Estimates, from a fitted model

Exercise 4. Use the fact that the ML-estimated formation enthalpy of AsH4PO3 is -1.10 eV/atom.